Estimated by a model fitted to DFT

ML-predicted HSE06 gives interstitial vanadium next to a Si-on-Zr substitution in m-zirconia a binding energy for Si_Zr⁰ + vanadium_i³⁺ → (Si_Zr–vanadium_i)³⁺ (energy cost of separating the pair) of 1.35 eV.